# Neural-network predictions for real and hypothetical materials (not calculations)

Task: estimate the ML-r²SCAN result for Ca2MgAgAu8 in P1.
Answer: 700–1350 nm absorption cross section per volume of a sphere in water in the small-particle limit 4.16 μm²/μm³

Task: estimate the ML-r²SCAN result for Mg6Al5Sb in P2/m.
Answer: 700–1350 nm absorption cross section per volume of a sphere in water in the small-particle limit 2.42 μm²/μm³

Q: What does ML-r²SCAN give for Ca2Ni3Ge6 in P-1?
A: The 700–1350 nm absorption cross section per volume of a sphere in water in the small-particle limit is 5.43 μm²/μm³.

Task: estimate the ML-r²SCAN result for La3YGa in C2/m.
Answer: 700–1350 nm absorption cross section per volume of a sphere in water in the small-particle limit 3.89 μm²/μm³

Q: What does ML-r²SCAN give for Fe3PtSi2 in P4mm?
A: The 700–1350 nm absorption cross section per volume of a sphere in water in the small-particle limit is 4.61 μm²/μm³.

Q: What does ML-r²SCAN give for Mg2Cd in Cmcm?
A: The 700–1350 nm absorption cross section per volume of a sphere in water in the small-particle limit is 1.47 μm²/μm³.

Q: What does ML-r²SCAN give for MgRuBi in P4/nmm?
A: The 700–1350 nm absorption cross section per volume of a sphere in water in the small-particle limit is 5.50 μm²/μm³.

Q: What does ML-r²SCAN give for CeNi3 in Pm-3m?
A: The 700–1350 nm absorption cross section per volume of a sphere in water in the small-particle limit is 2.79 μm²/μm³.

Q: What does ML-r²SCAN give for BaSrZn3Ga3Ni2 in C2?
A: The 700–1350 nm absorption cross section per volume of a sphere in water in the small-particle limit is 5.85 μm²/μm³.

Task: estimate the ML-r²SCAN result for Hf5C4N in R-3m.
Answer: 700–1350 nm absorption cross section per volume of a sphere in water in the small-particle limit 10.4 μm²/μm³

Q: What does ML-r²SCAN give for HfFeInSn in F-43m?
A: The 700–1350 nm absorption cross section per volume of a sphere in water in the small-particle limit is 4.83 μm²/μm³.

Task: estimate the ML-r²SCAN result for Ca2Zn20Ga5Ag4 in P2_1.
Answer: 700–1350 nm absorption cross section per volume of a sphere in water in the small-particle limit 2.35 μm²/μm³

Q: What does ML-r²SCAN give for Hf4RhAlN2 in P-6m2?
A: The 700–1350 nm absorption cross section per volume of a sphere in water in the small-particle limit is 5.07 μm²/μm³.

Q: What does ML-r²SCAN give for SrIr2SnGe in P4/nmm?
A: The 700–1350 nm absorption cross section per volume of a sphere in water in the small-particle limit is 5.55 μm²/μm³.

Task: estimate the ML-r²SCAN result for Sc3MgIn3Ge2 in P-62m.
Answer: 700–1350 nm absorption cross section per volume of a sphere in water in the small-particle limit 4.43 μm²/μm³

Task: estimate the ML-r²SCAN result for Rb5Ag19 in I4/m.
Answer: 700–1350 nm absorption cross section per volume of a sphere in water in the small-particle limit 5.90 μm²/μm³